Estimated by a model fitted to DFT

According to ML-predicted r²SCAN+rVV10, an orthorhombic Ag3Sn(001)/wurtzite-stannite Cu2CdSiS4(110) stack (remark: this method failed a lab check: work of separation) has a work of separation of 0.63 J/m².